Crystal & Symmetry & System & Method & Remark & Result \\
\hline
MnTiS4 & P4_322, #95 & - & ML-r2SCAN+rVV10 & - & estimated band-gap energy 0.24 eV \\
Bi2WO7 & I4mm, #107 & - & ML-r2SCAN meta-GGA & - & ħω_p 2.25 eV \\
In0.25Ga0.75As0.375P0.625/AlAs0.1875P0.8125 on Al0.5Ga0.5P(110) & - & - & ML-HSE06 + SOC & this method failed a lab check & valence band offset of In0.25Ga0.75As0.375P0.625 with respect to AlAs0.1875P0.8125 0.90 eV \\
Ti2Ni9 & P21/c & - & ML-r2SCAN meta-GGA & - & electron-phonon resistivity at 300 K 27.2 μΩ-cm \\
amorphous Zn58In19Hf11Ga12 oxide & - & - & ML-r2SCAN+rVV10 & a learned potential made the glass & energy of formation -1.96 eV atom⁻¹ \\
AgTi3Se6 & P-31m, #162 & (11-20)-oriented surface & ML-r2SCAN meta-GGA & - & E_vac − E_F 5.24 eV \\
hexagonal Ti3Al(0001)/tetragonal MoSi2(110) stack & - & - & ML-r2SCAN+rVV10 & this method failed a lab check & work of interfacial separation 4.54 J/m^2 \\
CaAgMg2Pd4 & R-3m, #166 & - & ML-r2SCAN meta-GGA & - & formation energy from the elements -0.54 eV atom⁻¹ \\
Ca7LaN3 & P3m1, #156 & - & ML-r2SCAN+rVV10 & - & G 12.4 GPa \\
IrGaGe & P2_1/c, #14 & - & ML-r2SCAN meta-GGA & - & estimated band-gap energy 0.00 eV \\
amorphous Al2O3 with a Zr3Zn metal gate & - & - & ML-r2SCAN meta-GGA & a learned potential made the glass; this method failed a lab check & effective metal work function 3.71 eV \\
Nb2Ru7 & Fmmm, #69 & - & ML-r2SCAN meta-GGA & without LO-TO splitting & highest phonon wavenumber at q = 0 (without LO–TO splitting) 255 cm⁻¹ \\
Sr2VO(NO4)2 & Cc, #9 & (0 1 0)-oriented surface, from the bulk band edges & ML-HSE06 hybrid DFT & - & ionization potential 7.23 eV \\
alpha-chromium & - & dilute-limit Sb incorporation & ML-r2SCAN meta-GGA & - & solution enthalpy referenced to the pure solute element 1.21 eV \\
fcc indium & - & (3 3 1)-oriented surface & ML-r2SCAN+rVV10 & - & E_vac − E_F 4.02 eV \\
amorphous Sb39Ge12Se49 & - & - & ML-r2SCAN with HSE06's shift & a learned potential made the glass; this method failed a lab check & estimated Tauc optical gap 0.87 eV \\
Cu4Nb2C3O3 & P-3m1, #164 & - & ML-r2SCAN meta-GGA & - & G 57 GPa \\
molybdenum (Mo) & Im-3m, #229 & dilute-limit Al incorporation & ML-r2SCAN meta-GGA & - & solution enthalpy referenced to the pure solute element -0.65 eV \\
BaPb4Se5 & P4/nmm, #129 & (1 1 1)-oriented surface & ML-r2SCAN+rVV10 & - & surface energy σ 0.41 J/m^2 \\
SRh2P2 & I4/mmm, #139 & neutral V_Rh, Rh-rich & ML-r2SCAN meta-GGA & - & formation enthalpy 1.51 eV \\
cubic Ag3PO4(110)/tetragonal CuInS2(101) heterojunction, coincidence cell 2 & - & - & ML-r2SCAN+rVV10 with HSE06 band edges & - & valence band offset of Ag3PO4 with respect to CuInS2 -0.69 eV \\
HfVCo2O7 & C2, #5 & - & ML-HSE06 hybrid DFT & - & electronic dielectric constant 5.06 \\
MnSe5 & Cmcm, #63 & (0 1 0)-oriented surface & ML-r2SCAN+rVV10 & - & surface energy σ 0.17 J/m^2 \\
Rb3Dy2Cl9 & R-3c, #167 & - & ML-r2SCAN+rVV10 & - & B_0 19.1 GPa \\
Rb2HgSiTe4 & C2, #5 & - & ML-r2SCAN+rVV10 & - & estimated band-gap energy 1.40 eV \\
ScGaPt2Rh4 & C2/m, #12 & - & ML-r2SCAN meta-GGA & - & G 92 GPa \\
amorphous Al2O3 with a crystalline Hf3YN4 metal gate & - & - & ML-r2SCAN meta-GGA & a learned potential made the glass & rigid work of separation 1.31 J/m^2 \\
K3Nd(C2O4)3·3H2O & P-1 & - & ML-r2SCAN+rVV10 & 4f levels left out & estimated band-gap energy 3.68 eV \\
Rh4Fe3B & P4/mmm & - & ML-r2SCAN meta-GGA & - & estimated band-gap energy 0.00 eV \\
Co3Pd7 & C2/m & - & ML-r2SCAN meta-GGA & - & G 66 GPa \\
amorphous Hf70Mg30 oxide & - & - & ML-r2SCAN+rVV10 & a learned potential made the glass & energy of formation -3.55 eV atom⁻¹ \\
ML GaS in contact with NbC(100) & - & - & ML-r2SCAN+rVV10 with HSE06 band edges & this method failed a lab check & barrier height Φ_Bn 0.29 eV \\